{"compound": "Ni(001) on top of ReB2(10−10)", "method": "ML-r2SCAN+rVV10", "remark": "this method failed a lab check", "work of separation W_sep [J m⁻²]": 5.11}
{"compound": "Mg5TeSe3S", "space_group": "R3m", "method": "ML-r2SCAN+rVV10", "modulus of elasticity in shear [GPa]": 24.2}
{"compound": "TlYS2", "space_group": "R-3m", "method": "ML-r2SCAN+rVV10", "estimated bandgap [eV]": 1.74}
{"compound": "non-crystalline Nb16.6La15.2Te1.3O66.9", "method": "ML-r²SCAN", "remark": "a learned potential made the glass", "total dielectric constant (electronic + ionic)": 22.6}